Output of a DFT surrogate for real and hypothetical materials:

Within ML-r²SCAN, ZrSc₄TaZnRu₂ [No. 62] is found to have a formation enthalpy of -0.36 eV atom⁻¹.
the Ta/6H-SiC(0001) interface was studied in ML-r2SCAN with HSE06 band edges (remark: this method failed a lab check), where its Schottky barrier height for electrons equals 0.54 eV.
Within ML-r2SCAN+rVV10, a Na₂Ba₂Ag₁₅(022̄1) slab [No. 166] is found to have an E_surf of 0.89 J m⁻².
a La₃MnSe₆(0 0 1) slab [No. 1] was studied in ML-r²SCAN, where its VBM depth below vacuum equals 5.23 eV.